None of the values below was calculated or measured; each is a machine-learned estimate of what the named method would yield. Some random noise has been added.

What does estimated HSE give for the interstitial trapping energy (energy before capture minus energy after, neutral charge states throughout) of the defect in diamond-cubic Ge made by adding a single B interstitial to a vacancy decorated with two P on adjacent substitutional sites? 4.6 eV.
For the Sc_i defect added to the vacancy-centred Te4V cluster in diamond cubic silicon, the incremental binding energy (separate cluster and interstitial minus the combined complex, all neutral) expected from estimated HSE is about 0.2 eV.
For the Hf$_\text{i}$–W$_\text{i}$ complex in diamond cubic silicon (Fd$\bar{3}$m), the pairing energy for neutral pair from neutral constituents (isolated defects minus complex) at the estimated HSE level of theory is 0.92 eV.
The estimated HSE value of the E_bind for neutral pair from neutral constituents (energy released on pairing) for an Au–Li defect pair (Au_Ge–Li_Ge) in zinc-blende Si₀.₅Ge₀.₅ (No. 216, ordered alloy phase) is about 0.8 eV.
The estimated HSE data give the binding energy (positive if they attract) (between neutral defects) for interstitial Cr paired with interstitial Mn in germanium (Ge) as about 2.2 eV.
Here the binding energy of the complex for neutral defects (positive = bound) for the gallium–fluorine complex (Ga_Si–F_i) in zinc-blende SiGe (an ordered alloy) is given by estimated HSE as 0.80 eV.
The short answer is that the estimated HSE binding energy (positive = bound) for neutral pair from neutral constituents for a C-for-Ge substitution neighboring the Al interstitial (C_Ge–Al_i) in zincblende SiGe (modeled as an ordered alloy) is 1.6 eV.
With exchange and correlation described by estimated HSE, the neutral-interstitial binding energy for the defect in Si made by adding the Co interstitial to the vacancy-centred Bi2V cluster is about 1.8 eV.
When an extra Na atom between lattice sites attached to the Ga2V cluster in diamond-cubic Ge (Fd-3m) (remark: all defects neutral) is treated with estimated HSE, the interstitial-to-cluster binding energy is 1.8 eV.
Based on estimated HSE, the capture energy (drop in energy on adding one neutral interstitial to the neutral cluster) for an extra Cr atom between lattice sites held at the dopant-decorated vacancy MgV in diamond cubic Si is estimated at 2.7 eV.
The binding energy of the complex for neutral defects (positive if bound) obtained with estimated HSE for the Pd_i-Fe_Ge associate in germanium (Ge) is 1.41 eV.
